{"compound": "WB contact to O-terminated diamond(110)", "method": "ML-r2SCAN with HSE06 band edges", "remark": "this method failed a lab check", "n-type barrier height [eV]": 3.61}
{"compound": "PtGe on 6H-SiC(000-1)", "method": "ML-r2SCAN with HSE06 band edges", "remark": "this method failed a lab check", "n-type barrier height [eV]": 0.98}
{"compound": "NbCr2 contact to AlAs(110)", "method": "ML-r2SCAN with HSE06 band edges", "remark": "this method failed a lab check", "n-type barrier height [eV]": 0.68}
{"compound": "LaIr2 contact to Cd2SeTe(001)", "method": "ML-r2SCAN with HSE06 band edges", "remark": "this method failed a lab check", "n-type barrier height [eV]": -0.27}
{"compound": "Pd2As contact to CdZnTe2(110)", "method": "ML-r2SCAN with HSE06 band edges", "remark": "this method failed a lab check", "n-type barrier height [eV]": 0.71}
{"compound": "Hf4CuSi4 contact to CdTe(001)", "method": "ML-r2SCAN with HSE06 band edges", "remark": "this method failed a lab check", "n-type barrier height [eV]": 0.49}
{"compound": "YAu contact to Ga2AsP(001)", "method": "ML-r2SCAN with HSE06 band edges", "remark": "this method failed a lab check", "n-type barrier height [eV]": 0.67}
{"compound": "NiBi2 contact to c-BN(110)", "method": "ML-r2SCAN with HSE06 band edges", "remark": "this method failed a lab check", "n-type barrier height [eV]": 2.32}
{"compound": "ScRh contact to Ga2AsSb(001)", "method": "ML-r2SCAN with HSE06 band edges", "remark": "this method failed a lab check", "n-type barrier height [eV]": -0.07}
{"compound": "NiZn contact to ZnTe(001)", "method": "ML-r2SCAN with HSE06 band edges", "remark": "this method failed a lab check", "n-type barrier height [eV]": 1.19}
{"compound": "AuAl2 contact to 4H-SiC(0001)", "method": "ML-r2SCAN with HSE06 band edges", "remark": "this method failed a lab check", "n-type barrier height [eV]": 1.57}
{"compound": "PtGe2 contact to 4H-SiC(000-1)", "method": "ML-r2SCAN with HSE06 band edges", "remark": "this method failed a lab check", "n-type barrier height [eV]": 1.33}
{"compound": "Pt3Ga contact to c-BN(110)", "method": "ML-r2SCAN with HSE06 band edges", "remark": "this method failed a lab check", "n-type barrier height [eV]": 2.88}
{"compound": "TiNiGa on AlN(000-1)", "method": "ML-r2SCAN with HSE06 band edges", "remark": "this method failed a lab check", "n-type barrier height [eV]": 2.09}
{"compound": "W contact to AlGaN2(000-1)", "method": "ML-r2SCAN with HSE06 band edges", "remark": "this method failed a lab check", "n-type barrier height [eV]": 1.82}
{"compound": "TiIr contact to AlGaN2(0001)", "method": "ML-r2SCAN with HSE06 band edges", "remark": "this method failed a lab check", "n-type barrier height [eV]": 1.54}
{"compound": "Ti3Cu4 contact to AlN(10-10)", "method": "ML-r2SCAN with HSE06 band edges", "remark": "this method failed a lab check", "n-type barrier height [eV]": 2.38}
{"compound": "TiRe contact to GaP(110)", "method": "ML-r2SCAN with HSE06 band edges", "remark": "this method failed a lab check", "n-type barrier height [eV]": 1.08}
{"compound": "YRh5 contact to Si(111)", "method": "ML-r2SCAN with HSE06 band edges", "remark": "this method failed a lab check", "n-type barrier height [eV]": 0.55}
{"compound": "CrP2 on AlGaSb2(001)", "method": "ML-r2SCAN with HSE06 band edges", "remark": "this method failed a lab check", "n-type barrier height [eV]": 0.53}
{"compound": "V4As3 contact to c-BN(110)", "method": "ML-r2SCAN with HSE06 band edges", "remark": "this method failed a lab check", "n-type barrier height [eV]": 3.03}
{"compound": "ScZn contact to Ge(001)", "method": "ML-r2SCAN with HSE06 band edges", "remark": "this method failed a lab check", "n-type barrier height [eV]": 0.28}
{"compound": "Y5Si3 contact to AlAs(001)", "method": "ML-r2SCAN with HSE06 band edges", "remark": "this method failed a lab check", "n-type barrier height [eV]": 0.45}
{"compound": "ZrOs contact to c-BN(001)", "method": "ML-r2SCAN with HSE06 band edges", "remark": "this method failed a lab check", "n-type barrier height [eV]": 3.35}